Surrogate-model predictions

1. 3C-SiC, nearest-neighbor pair of a V_Si vacancy and a Ru_Si substitution: ML-predicted HSE06 binding energy (positive if they attract) (Ru_Si(+1) + v_Si(-1) → Ru_Si–v_Si(0)) 1.42 eV
2. α-Al2O3, strontium in place of one aluminum atom beside iron at an aluminum site: ML-estimated HSE06 (remark: shallow levels aren't counted) energy of the -2/-3 transition above the valence band top 7.86 eV
3. tetragonal rutile SnO2, complex of a Cd_Sn substitution and a H_i interstitial: ML-HSE06 binding energy of the +1 complex 0.64 eV
4. monoclinic HfO2 (P21/c), one Li atom in an interstitial position and Y occupying one Hf site on neighbouring sites: surrogate HSE06 energy lowering upon pairing, Y_Hf(-1) + Li_i(-1) → Y_Hf–Li_i(-2) -0.02 eV
5. α-quartz SiO2, complex of a Ca_Si substitution and interstitial O: ML-HSE06 binding energy (positive if they attract) (Ca_Si(-2) + O_i(-2) → Ca_Si–O_i(-4)) -1.89 eV
6. rutile (TiO2), Br-on-O substitution in the first coordination shell of one Ti atom in place of a host O atom: ML-HSE06 energy lowering upon pairing, Br_O(+1) + Ti_O(+4) → Br_O–Ti_O(+5) 0.19 eV
7. cubic InP (F-43m), V_In-Li_i pair: estimated HSE06 binding energy with pair and constituents neutral 1.45 eV
8. InGaZnO4 (P2/m), substitutional Si on the Ga site and Cd substituting for In side by side, an ordered alloy: surrogate HSE06 (remark: shallow levels aren't counted) transition level above valence band (+1/0) 0.34 eV
9. baddeleyite (ZrO2), O vacancy paired with the Fe_Zr substitutional defect at nearest-neighbour distance: ML-estimated HSE06 binding energy for all-neutral constituents 4.77 eV
10. silicon, Fe_i-Na_i complex: surrogate HSE06 association energy for Fe_i(+1) + Na_i(+1) → Fe_i–Na_i(+2) -0.25 eV
11. β-Ga2O3, extra, interstitial Cu atom beside substitutional Al on the Ga sublattice: ML-predicted HSE06 binding energy for Al_Ga(0) + Cu_i(+2) → Al_Ga–Cu_i(+2) 0.02 eV